Predictions of a model fitted to DFT for real and hypothetical materials

Compound & Symmetry & System & Method & Result \\
\hline
(0 1 1)-oriented orthorhombic IrSiZn surface & #62 & - & ML-RPBE & RPBE ΔE_ads(*H) -0.3 eV \\
Ca4MnFe3O10 & P1 & (-111) surface & an ML model of the study of adsorption in HSE06 (starting from r2SCAN's structures) & energy of hydrogen adsorption with the Heyd–Scuseria–Ernzerhof (HSE06) functional -1.4 eV \\
(1 1 0)-oriented cubic intermetallic Zr₂CrRu surface & #225 & - & an ML model of the study of adsorption in HSE06+D4 (starting from r2SCAN's structures) & adsorption energy ΔE_H calculated with HSE06+D4 -1.3 eV \\
orthorhombic yttrium zinc germanide (YZn₂Ge₂) & #63 & (0 0 1)-oriented surface & an ML model of the study of adsorption in HSE06+D4 (starting from r2SCAN's structures) & E_ads of CO (HSE06+D4) -0.9 eV \\
rhombohedral yttrium scandium sulfide (Y₄Sc₃S₈) & #166 & (011̄2)-oriented surface & ML-RPBE & RPBE ΔE_ads(*C) 3.6 eV \\
(0 0 1)-oriented tetragonal intermetallic TaRh₆Zn surface & #123 & - & ML-r²SCAN & ΔE_H₂O* (r2SCAN) -0.5 eV \\
(1 1 2)-oriented orthorhombic O₈Si₃Sn surface & #71 & - & ML-RPBE & RPBE ΔE_ads(*H) -0.3 eV \\
Ho2Pd2Pt & Cmmm & (010) surface & ML-r²SCAN & F adsorption energy (r2SCAN) -2.4 eV \\